# ML estimates

Calculations on LaCoSeS6 in P312 with ML-r2SCAN+U yield a static dielectric constant of 18.5.